Estimates from a network trained on simulations for materials that may not exist (not simulated directly)

Within ML-r2SCAN+rVV10 with HSE06 band edges, the NaN₃ (01-12) (R-3m)/Sr₂SnS₄ (100) (Ama2) interface, fit 2 is found to have a band offset VBM(NaN₃) − VBM(Sr₂SnS₄) of -0.30 eV.
Within ML-r2SCAN+U, orthorhombic Cr₃B₇O₁₃Cl in P2₁2₁2₁, no. 19 (300 K) is found to have a lattice contribution to thermal conductivity in the isotopically pure limit of 4.2 W/m-K.
Ti₃Ca/a-Al₂O₃ was studied in ML-r2SCAN (remark: a learned potential made the glass; this method failed a lab check), where its effective work function equals 3.25 eV.
Within ML-r2SCAN on a learned potential's paths, migration of the La vacancy in hexagonal LaPdP in P6₃/mmc, no. 194 (path: the easiest) is found to have an Em of 2.45 eV.
Within ML-r2SCAN, a dilute Fe solute in Al in P63/mmc is found to have an impurity solution energy relative to its pure element of -0.31 eV.
Within ML-r2SCAN+rVV10, the (2-1-12) face of trigonal Mg₂ZnCl₆ in P-31m, no. 162 is found to have a surface energy γ of 0.29 J/m^2.
Within ML-r2SCAN+rVV10 with HSE06 band edges, the monolayer ZrNCl/In (001) interface (remark: this method failed a lab check) is found to have a barrier height ΦBn of 0.18 eV.
Within ML-r2SCAN, orthorhombic Ta₂Nb₄AuBi in Cmcm, no. 63 is found to have a plasma frequency ωp of 3.30 eV.
Within ML-r2SCAN+rVV10 with HSE06 band edges, a Mg_La center in triclinic LaI₄ in P-1, no. 2 (remark: further charges may be stable) is found to have an acceptor level (0/-) above Ev of 0.92 eV.
cubic thallium(I) oxide in Fd-3m, no. 227 was studied in ML-r2SCAN+rVV10, where its estimated E_gap equals 0.48 eV.
Within ML-HSE06, trigonal Mg₇Al₁₃ in P-3m1, no. 164 is found to have an estimated E_gap of 0.00 eV.
Within ML-r2SCAN, trigonal OMgZn₂Pd₂ in P-3m1, no. 164 is found to have an estimated E_gap of 0.00 eV.
Within ML-r2SCAN with HSE06 band edges, a Cl_O center in trigonal CaAs₂O₆ in P-31m, no. 162 (remark: further charges may be stable) is found to have an acceptor level (0/-) above Ev of 4.71 eV.
The (113) face of tetragonal TiWIn₆ in P4/mmm, no. 123 was studied in ML-r2SCAN, where its workfunction equals 4.19 eV.
orthorhombic Tl₃In₃SnBr₈ in Immm, no. 71 was studied in ML-r2SCAN+rVV10, where its hole mass equals 0.41 m0.
Within ML-r2SCAN+rVV10, Tl(0001) on LaScO3(001) (orthorhombic perovskite structure) (remark: this method failed a lab check) is found to have a work of separation (WoS) of 0.58 J/m^2.